Estimates, from a fitted model

ML-estimated bulk modulus K [GPa]:
LaAl0.43Ni4.57 133
Si0.87Ge0.13 92
AgBTe2 55
Ce2Tl8Ir 60
SiRh2C (P63/mmc) 222
CrInP3 76
Na0.54Ca0.46Mg0.2Ti0.8Si2O6 118
PrNi2B2N 185